Estimates for ideal, clean interfaces

| Formula | Functional | Remark | Result |
|---|---|---|---|
| Au(110) with a Nb₃Au(110) overlayer | ML-estimated r2SCAN+rVV10 | - | ideal work of separation (W_sep) 4.16 J/m² |
| TbMg(110) with a LaGa₂(0001) overlayer | ML-estimated r2SCAN+rVV10 | - | ideal work of separation (W_sep) 2.01 J/m² |
| Sc₂C(0001) with a B₁₃C₂(0001) overlayer | ML-estimated r2SCAN+rVV10 | - | ideal work of separation (W_sep) 4.22 J/m² |
| CrSb(101̄0) with a Pt(100) overlayer | ML-estimated r2SCAN+rVV10 | - | ideal work of separation (W_sep) 3.49 J/m² |
| SnTe(100) with a TaRu(110) overlayer | ML-estimated r2SCAN+rVV10 | this method failed a lab check: work of separation | ideal work of separation (W_sep) 2.31 J/m² |
| I4/mmm HfH2(112) on Fm-3m HfC(100) | ML-estimated r2SCAN+rVV10 | - | ideal work of separation (W_sep) 2.95 J/m² |
| Na(110) with a BaAg₂(011) overlayer | ML-estimated r2SCAN+rVV10 | - | ideal work of separation (W_sep) 0.59 J/m² |
| Ta(110) with a ZrRu(110) overlayer | ML-estimated r2SCAN+rVV10 | - | ideal work of separation (W_sep) 5.28 J/m² |
| LaMg(110) with a LaRh₂(110) overlayer | ML-estimated r2SCAN+rVV10 | - | ideal work of separation (W_sep) 3.03 J/m² |
| LaZn(110) with a CoSn₂(101) overlayer | ML-estimated r2SCAN+rVV10 | - | ideal work of separation (W_sep) 1.98 J/m² |
| rhombohedral LaAlO₃(101̄4) with a Pd(110) overlayer | ML-estimated r2SCAN+rVV10 | this method failed a lab check: work of separation | ideal work of separation (W_sep) 1.64 J/m² |
| Bi₂S₃(100) with a Sn(110) overlayer | ML-estimated r2SCAN+rVV10 | this method failed a lab check: work of separation | ideal work of separation (W_sep) 0.41 J/m² |
| Cu3Au(111) on BaO-ended BaZrO3(001) (cubic perovskite structure) | ML-estimated r2SCAN+rVV10 | this method failed a lab check: a work of adhesion's change between two substrates | separation work 0.93 J/m² |
| Pt₂Si(100) with a SrSn(001) overlayer | ML-estimated r2SCAN+rVV10 | - | ideal work of separation (W_sep) 2.06 J/m² |
| Ba₃In₂O₆(001) with a ZnSb₂O₆(100) overlayer | ML-estimated r2SCAN+rVV10 | - | ideal work of separation (W_sep) 0.7 J/m² |
| tetragonal MoO₂(101) with a VIr₃(110) overlayer | ML-estimated r2SCAN+rVV10 | - | ideal work of separation (W_sep) 3.39 J/m² |